A fitted model's guesses for known or invented materials

[ML-r²SCAN+rVV10] YZnInTe3 (space group Cmcm, no. 63): rigidity modulus = 14.4 GPa
[ML-HSE06] AgZnAlO3 (space group P1, no. 1): estimated bandgap = 2.21 eV
[ML-RPBE] Mg2PtCu (space group Amm2, no. 38), (113)-oriented surface: RPBE adsorption energy of H = -0.31 eV
[ML-r2SCAN] NaYMgMoO6 (space group Pc), (010) surface: ionization potential (IP) = 6.44 eV
[ML-r2SCAN] a-Al2O3 covered by Co3Ir, interfacial oxygen 7 nm⁻² (remark: a learned potential made the glass): rigid work of separation = 1.90 J/m^2
[ML-r²SCAN with HSE06's shift] melt-quenched amorphous Hf0.52La0.34Al0.14Ox (remark: a learned potential made the glass; this method failed a lab check): estimated Tauc gap energy E_T = 5.55 eV
[ML-HSE06] SrTiTcO6 (space group P312, no. 149): optical dielectric constant = 5.06
[ML-r2SCAN] amorphous SiO2–HfO2 dielectric stack incorporating a layer of Ce–Sr–O with cation fractions of 75% Ce and 25% Sr (remark: a learned potential made the glass; this method failed a lab check; the HfO2 is largely crystalline): ΔV_th = -0.592 V